ML estimates for possibly hypothetical materials (not calculations)

1. KGa2VO6 [C2/c], Si on Ga's site: ML-r2SCAN with HSE06 band edges (remark: further charges may be stable) trap depth Ec − Et (+1/0) 1.25 eV
2. orthorhombic K₂AuP [Cmcm, no. 63], Mn_{Au} center: ML-r2SCAN+rVV10 with HSE06 band edges (remark: further charges may be stable) trap depth Ec − Et (+1/0) 0.66 eV
3. tetragonal CuZn₂AlTe₄ [I-42m, no. 121], Si_{Al} center: ML-HSE06 (remark: further charges may be stable) trap depth Ec − Et (+1/0) 0.82 eV
4. orthorhombic V₂Pd₃Se₈ [Pbam, no. 55], Vac_{Pd} center: ML-HSE06 (remark: further charges may be stable) trap depth Ec − Et (+1/0) 0.64 eV
5. Ga3AlN4 [Pm], V on Al's site: ML-r2SCAN with HSE06 band edges (remark: further charges may be stable) trap depth Ec − Et (+1/0) 1.63 eV
6. tetragonal dibarium magnesium disilicate [P-42₁m, no. 113], Al_{Mg} center: ML-HSE06 (remark: further charges may be stable) trap depth Ec − Et (+1/0) 0.35 eV
7. tetragonal SrCl₃ [P-42₁m, no. 113], S_{Cl} center: ML-r2SCAN with HSE06 band edges (remark: further charges may be stable) trap depth Ec − Et (+1/0) 2.44 eV
8. tetragonal CsZn₂GaO₄ [I-42m, no. 121], Ga_{Zn} center: ML-HSE06 (remark: further charges may be stable) trap depth Ec − Et (+1/0) 0.03 eV
9. orthorhombic Dy₂CaSe₄ [Pnma, no. 62], Se_{Ca} center: ML-HSE06 (remark: further charges may be stable; 4f levels left out) trap depth Ec − Et (+1/0) 1.72 eV
10. orthorhombic ordered Sn₀.₅Ge₀.₅O₂ [Cmmm, no. 65], F_{O} center: ML-HSE06 (remark: further charges may be stable) trap depth Ec − Et (+1/0) 0.01 eV
11. HgTeS3 [R3c], Br on Te's site: ML-r2SCAN with HSE06 band edges (remark: further charges may be stable) trap depth Ec − Et (+1/0) 0.93 eV
12. tetragonal silver orthogermanate [P4₂/n, no. 86], P_{Ge} center: ML-r2SCAN with HSE06 band edges (remark: further charges may be stable) trap depth Ec − Et (+1/0) 0.06 eV
13. CaMgGe [Pnma], Ho on Ca's site: ML-DD-RSH-CAM (remark: further charges may be stable; 4f levels left out) trap depth Ec − Et (+1/0) 0.00 eV
14. RbKS [Pnma], Cl on S's site: ML-r2SCAN+rVV10 with HSE06 band edges (remark: further charges may be stable) trap depth Ec − Et (+1/0) 0.10 eV
15. YBiSe3 [P21/m], Zr on Y's site: ML-r2SCAN+rVV10 with HSE06 band edges (remark: further charges may be stable) trap depth Ec − Et (+1/0) 0.17 eV
16. orthorhombic ordered Ga₀.₂Al₀.₈P [Imm2, no. 44], Y_{Al} center: ML-DD-RSH-CAM (remark: further charges may be stable) trap depth Ec − Et (+1/0) 2.35 eV
17. rhombohedral Sr₂LaTaO₆ [R3, no. 146], La_{Sr} center: ML-r2SCAN with HSE06 band edges (remark: further charges may be stable) trap depth Ec − Et (+1/0) 0.54 eV
18. rhombohedral calcium titanium trioxide [R-3, no. 148], Mo_{Ti} center: ML-r2SCAN with HSE06 band edges (remark: further charges may be stable) trap depth Ec − Et (+1/0) 1.75 eV
19. monoclinic Sr₅Ge₂N₆ [C2/c, no. 15], V_{N} center: ML-DD-RSH-CAM (remark: further charges may be stable) trap depth Ec − Et (+1/0) 0.43 eV
20. InGaN2 [I-42d], interstitial H: ML-HSE06 (remark: further charges may be stable) trap depth Ec − Et (+1/0) 0.02 eV
21. monoclinic ordered Sc₀.₂₅Ga₀.₇₅N [Cm, no. 8], Ho_{Sc} center: ML-HSE06 (remark: further charges may be stable; 4f levels left out) trap depth Ec − Et (+1/0) 3.23 eV
22. tetragonal MgAs₄ [P4₁2₁2, no. 92], Mo_{As} center: ML-HSE06 (remark: further charges may be stable) trap depth Ec − Et (+1/0) 0.88 eV
23. monoclinic Ga₇BN₈ [Cm, no. 8], N_{B} center: ML-r2SCAN with HSE06 band edges (remark: further charges may be stable) trap depth Ec − Et (+1/0) 2.15 eV
24. triclinic Zr₃Al₃B₂P₈ [P1, no. 1], Si_{B} center: ML-HSE06 (remark: further charges may be stable) trap depth Ec − Et (+1/0) 0.03 eV